| Crystal | Space group | System | Functional | Valence band maximum below the vacuum level [eV] |
|---|---|---|---|---|
| ScYO3 | Pnma | (100) surface, from the bulk band edges | ML-HSE | 7.08 |